A fitted model's guesses for real and hypothetical materials (not first-principles results):

[an ML model of the study of adsorption in HSE06+D4 (starting from r2SCAN's structures)] Ni2BiSb3 (Imm2, no. 44), (001) surface: adsorption energy of H by HSE06+D4 = 0.08 eV
[ML-r2SCAN] SrPt2Zn2 (I4/mmm, no. 139), (211) surface: work function = 3.47 eV